Surrogate-model predictions

HfMo2 (100) grown on Zr5Te4 (110)
functional: ML-r2SCAN+rVV10
separation work: 2.2 J/m2

Sc3InN (100) grown on RuAl (100)
functional: ML-r2SCAN+rVV10
separation work: 4.3 J/m2

Fd-3m ZrMo2(110) on Pm-3n Nb3Pt(110)
functional: ML-r2SCAN+rVV10
separation work: 5.8 J/m2

V2GaC (0001) grown on Ho (10-10)
functional: ML-r2SCAN+rVV10
separation work: 3.4 J/m2

P6/mmm NbB2(0001) on I4/mcm CuAl2(101)
functional: ML-r2SCAN+rVV10
separation work: 4.1 J/m2

RuAl (100) grown on UO2F2 (0001)
functional: ML-r2SCAN+rVV10
remark: this method failed a lab check: work of separation
separation work: 1.4 J/m2

Cu (111) on In2O3 (110) (bixbyite structure)
functional: ML-r2SCAN+rVV10
remark: this method failed a lab check: a work of adhesion's change between two substrates
ideal work of separation (W_sep): 1.7 J/m2

CoAl(110) on SiO2(110) (rutile structure)
functional: ML-r2SCAN+rVV10
remark: this method failed a lab check: a work of adhesion's change between two substrates
ideal work of separation (W_sep): 1.1 J/m2

K (110) on HfC (110) (rock salt type)
functional: ML-r2SCAN+rVV10
remark: this method has passed no lab check, and failed one on pairs that react
ideal work of separation (W_sep): 1.2 J/m2

Cu3Al (100) grown on VB (111)
functional: ML-r2SCAN+rVV10
separation work: 3.5 J/m2

NbO (100) grown on CsAu (100)
functional: ML-r2SCAN+rVV10
remark: this method failed a lab check: work of separation
separation work: 1.4 J/m2

V3Si (110) grown on cubic LaAlO3 (110)
functional: ML-r2SCAN+rVV10
remark: this method failed a lab check: work of separation
separation work: 2.4 J/m2

Fd-3m Bi2Ir2O7(100) on Fm-3m NdTe(100)
functional: ML-r2SCAN+rVV10
separation work: 2.5 J/m2

P6/mmm LaGa2(10-11) on P-3m1 PdTe2(0001)
functional: ML-r2SCAN+rVV10
separation work: 1.4 J/m2

PtCoO2 (0001) grown on ZnSnSb2 (110)
functional: ML-r2SCAN+rVV10
remark: this method failed a lab check: work of separation
separation work: 3.6 J/m2

Ni3Sn4 (20-1) grown on Nb5Se4 (100)
functional: ML-r2SCAN+rVV10
separation work: 0.8 J/m2

Pd (001) on LaOCl (001) (matlockite type)
functional: ML-r2SCAN+rVV10
remark: this method failed a lab check: a work of adhesion's change between two substrates
ideal work of separation (W_sep): 0.7 J/m2

Y4C5 (010) grown on FeP2 (010)
functional: ML-r2SCAN+rVV10
remark: this method failed a lab check: work of separation
separation work: 2 J/m2

Cu3Au (110) grown on MnPd (001)
functional: ML-r2SCAN+rVV10
separation work: 3 J/m2

RuSb2 (101) grown on CaSe (100)
functional: ML-r2SCAN+rVV10
separation work: 0.6 J/m2

Pnma CoB(110) on Fd-3m PrPt2(100)
functional: ML-r2SCAN+rVV10
separation work: 3.8 J/m2

CuZn(110) on Y-ended YB2(0001) (aluminium diboride structure)
functional: ML-r2SCAN+rVV10
remark: this method has passed no lab check, and failed one on pairs that react
ideal work of separation (W_sep): 2.6 J/m2

Zr5Si3 (10-10) grown on Ta3Al2C (110)
functional: ML-r2SCAN+rVV10
separation work: 3.7 J/m2

HfSiS (001) grown on AlTi4N3 (0001)
functional: ML-r2SCAN+rVV10
separation work: 3.1 J/m2

R-3m KSmS2(10-11) on Fm-3m MgO(100)
functional: ML-r2SCAN+rVV10
separation work: 0.3 J/m2

P4/mmm MnPt(001) on Pm-3m Ba3SnO(100)
functional: ML-r2SCAN+rVV10
separation work: 1.9 J/m2

YIr2 (100) grown on PtGe2 (110)
functional: ML-r2SCAN+rVV10
separation work: 3.1 J/m2

Pm-3m LaZn(110) on Pnma GeS(100)
functional: ML-r2SCAN+rVV10
remark: this method failed a lab check: work of separation
separation work: 1.2 J/m2

CuAu3 (100) grown on As2Te3 (100)
functional: ML-r2SCAN+rVV10
remark: this method failed a lab check: work of separation
separation work: 1.1 J/m2

La(001) on LiYF4(112) (scheelite structure)
functional: ML-r2SCAN+rVV10
remark: this method failed a lab check: a work of adhesion's change between two substrates
ideal work of separation (W_sep): 0.6 J/m2

HfMo2 (110) grown on MnAl (201)
functional: ML-r2SCAN+rVV10
separation work: 4.4 J/m2

PdCoO2 (0001) grown on NaBr (100)
functional: ML-r2SCAN+rVV10
remark: this method failed a lab check: work of separation
separation work: 1.1 J/m2